Machine-learning estimates for real and hypothetical materials (not first-principles results)

formula; symmetry; case; functional; remark; result
ScZn12 on ZnO(10-10); -; -; ML-r2SCAN meta-GGA; -; interfacial energy per unit area (γ_int) 0.0 J/m^2
LiAuS; C2/m; (100) surface; ML-r2SCAN meta-GGA; -; E_vac − E_VBM 4.9 eV
a-Si0.9B0.1O1.95 on Ge; -; -; ML-r2SCAN with hybrid band edges; "a learned potential made the glass; this method failed a lab check"; conduction-band offset ΔEc (barrier for electrons) 4.5 eV
tetragonal MgPd9Cu2; P4/mmm, #123; -; ML-r2SCAN meta-GGA; -; bulk modulus K 169 GPa